At the ML-r2SCAN level, LiAlSiO4 [I-4] (remark: without LO-TO splitting) shows a highest optical phonon frequency at Γ of 1000 cm⁻¹. At the ML-r2SCAN level, CdGa25P25S [R3] (remark: without LO-TO splitting) shows a highest optical phonon frequency at Γ of 394 cm⁻¹. According to ML-PBEsol+U, Ti(TeO3)2 [P21/c] (remark: without LO-TO splitting) has a highest optical phonon frequency at Γ of 843 cm⁻¹. At the ML-r2SCANh level, Ni2SnO5 [C2/m] (remark: without LO-TO splitting) shows a highest optical phonon frequency at Γ of 781 cm⁻¹. According to ML-r2SCAN+U, Mn2Cu9TcO12 [P-43m] (remark: without LO-TO splitting) has a highest optical phonon frequency at Γ of 718 cm⁻¹. At the ML-r2SCANh level, TlGaO3 [P63cm] (remark: without LO-TO splitting) shows a highest optical phonon frequency at Γ of 668 cm⁻¹. At the ML-r2SCAN level, SrBa2F6 [I4/mmm] (remark: without LO-TO splitting) shows a highest optical phonon frequency at Γ of 334 cm⁻¹. At the ML-r2SCAN level, AgSF6 [P-4m2] (remark: without LO-TO splitting) shows a highest optical phonon frequency at Γ of 712 cm⁻¹.